# Learned estimates of DFT results for materials that may not exist (not first-principles results)

Al vacancy in BaZn(AlO3)F in P-6 (in the growth that favours it most) was studied in ML-r2SCAN with HSE06 band edges (remark: further charges may be stable), where its formation energy with the Fermi level at midgap equals 4.4 eV.

Nb on Hf's site in BaHfS3 in Pnma (in the growth that favours it most) was studied in ML-r2SCAN with HSE06 band edges (remark: further charges may be stable), where its formation energy with the Fermi level at midgap equals 0.4 eV.

Within ML-r2SCAN with HSE06 band edges, the point defect O<sub>i</sub> in Na<sub>2</sub>O in No. 62 (at the chemical potential limit most favorable to the defect) (remark: further charges may be stable) is found to have a formation energy with the Fermi level at midgap of 1.3 eV.

As vacancy in ScAsO3 in Pnma (in the growth that favours it most) was studied in ML-r2SCAN+rVV10 with HSE06 band edges (remark: further charges may be stable), where its formation energy with the Fermi level at midgap equals 0.7 eV.

Te on S's site in ZrS3 in Cmcm (in the growth that favours it most) was studied in ML-r2SCAN+rVV10 with HSE06 band edges (remark: further charges may be stable), where its formation energy with the Fermi level at midgap equals 0.6 eV.

Within ML-r2SCAN with HSE06 band edges, the point defect Ge<sub>As</sub> in Ca<sub>2</sub>AsP in No. 187 (at the chemical potential limit most favorable to the defect) (remark: further charges may be stable) is found to have a formation energy with the Fermi level at midgap of 1.1 eV.

The point defect V<sub>Sn</sub> in IrRu<sub>3</sub>Sn<sub>6</sub>LaTe<sub>6</sub> in No. 148 (at the chemical potential limit most favorable to the defect) was studied in ML-r2SCAN with HSE06 band edges (remark: further charges may be stable), where its formation energy with the Fermi level at midgap equals 1.8 eV.

Within ML-r2SCAN+rVV10 with HSE06 band edges, the point defect H<sub>i</sub> in V<sub>2</sub>O<sub>9</sub>Se<sub>2</sub> in No. 14 (at the chemical potential limit most favorable to the defect) (remark: further charges may be stable) is found to have a formation energy with the Fermi level at midgap of -0.3 eV.

Within an ML model of the study of a defect (r2SCAN, against HSE06's band edges, with one trapped carrier's self-interaction removed), Tm on Ba's site in Ba4PdTi3O12 in P4/mnc (remark: further charges may be stable) is found to have an E<sub>form</sub> (mid-gap Fermi level, growth conditions favoring the defect) of 1.2 eV.

Within ML-r2SCAN with HSE06 band edges, the point defect V<sub>Sc</sub> in Ga<sub>3</sub>Sc<sub>3</sub>Y<sub>2</sub>N<sub>8</sub> in No. 2 (at the chemical potential limit most favorable to the defect) (remark: further charges may be stable) is found to have a formation energy with the Fermi level at midgap of 4.3 eV.

The point defect Be<sub>i</sub> in Mg<sub>2</sub>SiO<sub>4</sub> in No. 62 (at the chemical potential limit most favorable to the defect) was studied in ML-r2SCAN with HSE06 band edges (remark: further charges may be stable), where its formation energy with the Fermi level at midgap equals 1.5 eV.

Within ML-r2SCAN with HSE06 band edges, Eu on Ag's site in Ag2VO2(AsO4) in P-1 (in the growth that favours it most) (remark: further charges may be stable) is found to have a formation energy with the Fermi level at midgap of 1.0 eV.

Within an ML model of the study of a defect (r2SCAN, against HSE06's band edges, with one trapped carrier's self-interaction removed), the point defect Fe<sub>Al</sub> in alumotantite (TaAlO<sub>4</sub>) (remark: further charges may be stable) is found to have an E<sub>form</sub> (mid-gap Fermi level, growth conditions favoring the defect) of 0.3 eV.

Within ML-r2SCAN with HSE06 band edges, the point defect Cu<sub>Hg</sub> in ZnHgMg<sub>2</sub>S<sub>4</sub> in No. 121 (at the chemical potential limit most favorable to the defect) (remark: further charges may be stable) is found to have a formation energy with the Fermi level at midgap of 0.5 eV.

The point defect Sn<sub>Ag</sub> in SnAg<sub>2</sub>S<sub>2</sub>O in No. 36 (at the chemical potential limit most favorable to the defect) was studied in ML-r2SCAN+rVV10 with HSE06 band edges (remark: further charges may be stable), where its formation energy with the Fermi level at midgap equals 1.4 eV.

Within an ML model of the study of a defect (r2SCAN, against HSE06's band edges), the point defect H<sub>i</sub> in Tm<sub>2</sub>S<sub>3</sub> in No. 70 (remark: further charges may be stable) is found to have an E<sub>form</sub> (mid-gap Fermi level, growth conditions favoring the defect) of 1.1 eV.

Within an ML model of the study of a defect (r2SCAN, against HSE06's band edges), interstitial Rb in Ba12Al14O33 in I-4 (remark: further charges may be stable) is found to have an E<sub>form</sub> (mid-gap Fermi level, growth conditions favoring the defect) of 0.1 eV.

Within ML-r2SCAN with HSE06 band edges, the point defect Ca<sub>O</sub> in Ca<sub>3</sub>SiO<sub>4</sub>Br<sub>2</sub> in No. 2 (at the chemical potential limit most favorable to the defect) (remark: further charges may be stable) is found to have a formation energy with the Fermi level at midgap of 3.0 eV.

Within an ML model of the study of a defect (r2SCAN, against HSE06's band edges), the point defect H<sub>i</sub> in GaMgON in No. 29 (remark: further charges may be stable) is found to have an E<sub>form</sub> (mid-gap Fermi level, growth conditions favoring the defect) of 1.1 eV.

Interstitial N in CN in P63/mmc (in the growth that favours it most) was studied in ML-r2SCAN+rVV10 with HSE06 band edges (remark: further charges may be stable), where its formation energy with the Fermi level at midgap equals 4.9 eV.

Within an ML model of the study of a defect (r2SCAN, against HSE06's band edges, with one trapped carrier's self-interaction removed), As on Se's site in RbDySe2 in R-3m (remark: further charges may be stable) is found to have an E<sub>form</sub> (mid-gap Fermi level, growth conditions favoring the defect) of 0.9 eV.

Within ML-r2SCAN+rVV10 with HSE06 band edges, the point defect Br<sub>S</sub> in TiS<sub>3</sub> in No. 11 (at the chemical potential limit most favorable to the defect) (remark: further charges may be stable) is found to have a formation energy with the Fermi level at midgap of 1.3 eV.

The point defect Si<sub>S</sub> in Cd<sub>2</sub>MgS<sub>3</sub> in No. 44 (at the chemical potential limit most favorable to the defect) was studied in ML-r2SCAN with HSE06 band edges (remark: further charges may be stable), where its formation energy with the Fermi level at midgap equals 3.3 eV.

Within ML-r2SCAN with HSE06 band edges, the point defect Zr<sub>Pr</sub> in Zr<sub>3</sub>Pr<sub>4</sub>O<sub>12</sub> in No. 2 (at the chemical potential limit most favorable to the defect) (remark: further charges may be stable) is found to have a formation energy with the Fermi level at midgap of -1.2 eV.

Zn vacancy in Zn2Sb2O7 in Imma (in the growth that favours it most) was studied in ML-r2SCAN with HSE06 band edges (remark: further charges may be stable), where its formation energy with the Fermi level at midgap equals 3.3 eV.

The point defect La<sub>Sr</sub> in SnSrO<sub>3</sub> in No. 62 (at the chemical potential limit most favorable to the defect) was studied in ML-r2SCAN with HSE06 band edges (remark: further charges may be stable), where its formation energy with the Fermi level at midgap equals -1.4 eV.

Within ML-r2SCAN+rVV10 with HSE06 band edges, the point defect Mg<sub>Tm</sub> in Tm<sub>2</sub>SiO<sub>2</sub>(OH)<sub>2</sub>·4H<sub>2</sub>O in No. 2 (at the chemical potential limit most favorable to the defect) (remark: further charges may be stable) is found to have a formation energy with the Fermi level at midgap of 0.4 eV.

Within ML-r2SCAN with HSE06 band edges, the point defect N<sub>Se</sub> in Mg<sub>2</sub>SeS in No. 156 (at the chemical potential limit most favorable to the defect) (remark: further charges may be stable) is found to have a formation energy with the Fermi level at midgap of 1.5 eV.

The point defect Rb<sub>Ni</sub> in NiRb<sub>2</sub>Se<sub>3</sub> in No. 11 (at the chemical potential limit most favorable to the defect) was studied in ML-r2SCAN with HSE06 band edges (remark: further charges may be stable), where its formation energy with the Fermi level at midgap equals 2.1 eV.

Within an ML model of the study of a defect (r2SCAN, against HSE06's band edges), the point defect Be<sub>B</sub> in Y<sub>12</sub>La<sub>8</sub>B<sub>4</sub>O<sub>33</sub> in No. 1 (remark: further charges may be stable) is found to have an E<sub>form</sub> (mid-gap Fermi level, growth conditions favoring the defect) of -0.5 eV.

Within ML-r2SCAN+rVV10 with HSE06 band edges, interstitial H in KSb in P21/c (in the growth that favours it most) (remark: further charges may be stable) is found to have a formation energy with the Fermi level at midgap of 1.5 eV.

Within ML-r2SCAN with HSE06 band edges, the point defect V<sub>Be</sub> in YBeGeN<sub>3</sub> in No. 9 (at the chemical potential limit most favorable to the defect) (remark: further charges may be stable) is found to have a formation energy with the Fermi level at midgap of 2.8 eV.